## amorphous gallium-germanium-antimony-selenium (4 at.% Ga, 9 at.% Ge, 21 at.% Sb and 66 at.% Se)
ML-r²SCAN+D3 results
remark: a learned potential made the glass
estimated electronic band gap ignoring tail states: 1.52 eV

## amorphous Ga69As31 oxide
ML-r²SCAN results
remark: a learned potential made the glass
estimated bandgap with tail states: 3.21 eV

## a-La$_{30.1}$Si$_{11.1}$O$_{41.1}$N$_{17.6}$
ML-HSE results
remark: a learned potential made the glass
estimated bandgap with tail states: 3.68 eV

## amorphous aluminum-germanium-arsenic-tellurium (12 at.% Al, 25 at.% Ge, 11 at.% As and 52 at.% Te)
ML-HSE results
remark: a learned potential made the glass
estimated electronic band gap ignoring tail states: 1.45 eV

## a-Sr$_{19.4}$Y$_{17.1}$Si$_{9.7}$O$_{32.3}$N$_{21.5}$
ML-r²SCAN results
remark: a learned potential made the glass
estimated bandgap with tail states: 2.31 eV

## amorphous Si63Sc37 oxide
ML-HSE results
remark: a learned potential made the glass
estimated bandgap with tail states: 5.60 eV

## a-Al$_{25.9}$Si$_{6.9}$La$_{5.8}$O$_{61.4}$
ML-r²SCAN results
remark: a learned potential made the glass
estimated bandgap with tail states: 4.24 eV

## a-Si$_{17.5}$Al$_{9.5}$Ta$_{9.5}$O$_{45.2}$N$_{18.4}$
ML-HSE results
remark: a learned potential made the glass
estimated bandgap with tail states: 3.60 eV